A fitted model's guesses (not simulated directly).

* CuZn(110) on TiO2-ended BaTiO3(001) (cubic perovskite structure): ML-r²SCAN+rVV10 with HSE06 band edges n-type SBH 0.04 eV
* KBaBP2O8 (Cc): ML-r2SCAN r2SCAN-calculated ε$_{inf}$ 2.54